Neural-network predictions (not first-principles results)

ML-r2SCAN+rVV10 predicts that AgCTe2 (#65) has an imaginary part of the interband dielectric function at 3 eV of 4.6.

ML-r²SCAN gives the Mn-Pd-Pb compound Mn3Pd6Pb (#12) an imaginary part of the interband dielectric function at 3 eV of 14.

ML-r²SCAN gives Ca2FeRe3B4Pt (R3m) an imaginary part of the interband dielectric function at 3 eV of 14.

ML-r2SCAN+rVV10 gives MgAs2 (magnesium arsenide) (#63) an imaginary part of the interband dielectric function at 3 eV of 12.

ML-r²SCAN gives Y5In6Ga9Pt25 (Cmcm) an imaginary part of the interband dielectric function at 3 eV of 13.

ML-r²SCAN predicts that the Ba-Ac-Zn compound BaAc5Zn4 (#123) has an imaginary part of the interband dielectric function at 3 eV of 7.1.

ML-r²SCAN predicts that Ta4ZnGaN2 (tantalum zinc gallium nitride) (#8) has an imaginary part of the interband dielectric function at 3 eV of 17.

ML-r²SCAN gives Y4Si2Ni6Ru3Pt3 (#160) an imaginary part of the interband dielectric function at 3 eV of 13.

ML-r²SCAN gives the Ag-In-Zn compound AgIn5Zn4 (#123) an imaginary part of the interband dielectric function at 3 eV of 5.7.

ML-r²SCAN gives Al2Mg4CoAg (Amm2) an imaginary part of the interband dielectric function at 3 eV of 15.

ML-r²SCAN gives the Ba-Sr-Ca-In compound Ba2Sr7CaIn5 (#189) an imaginary part of the interband dielectric function at 3 eV of 6.0.

ML-r²SCAN gives YV2Si2 (I4/mmm) an imaginary part of the interband dielectric function at 3 eV of 14.

ML-r²SCAN gives LaPt3Si (lanthanum platinum silicide) (#107) an imaginary part of the interband dielectric function at 3 eV of 14.

ML-r²SCAN predicts that Ba3Al2Ge4 (barium aluminum germanide) (#12) has an imaginary part of the interband dielectric function at 3 eV of 16.

ML-r²SCAN gives LaMn4Ge6 (I-42m) an imaginary part of the interband dielectric function at 3 eV of 18.

ML-r²SCAN predicts that GeAsIr (#151) has an imaginary part of the interband dielectric function at 3 eV of 21.

ML-r²SCAN gives the Pt-Sc-Rh compound Pt3Sc4Rh4 (#71) an imaginary part of the interband dielectric function at 3 eV of 16.

ML-r²SCAN predicts that NbAg7Sn2Sb3Ru3 (#146) has an imaginary part of the interband dielectric function at 3 eV of 16.

ML-r²SCAN gives Ba7Y14Ti2Ga4Cu5 (#123) an imaginary part of the interband dielectric function at 3 eV of 9.

ML-r²SCAN gives the W-La-In compound WLa4In (#12) an imaginary part of the interband dielectric function at 3 eV of 14.

ML-r²SCAN predicts that TeMo5Pd48O7 (#25) has an imaginary part of the interband dielectric function at 3 eV of 15.

ML-r²SCAN predicts that the Ag-Sn compound Ag7Sn (#225) has an imaginary part of the interband dielectric function at 3 eV of 4.8.

ML-r²SCAN gives Mn5AlZn8Ni12Pd2 (#194) an imaginary part of the interband dielectric function at 3 eV of 11.

ML-r²SCAN gives Gd2PdZn2 (C2/m) an imaginary part of the interband dielectric function at 3 eV of 8.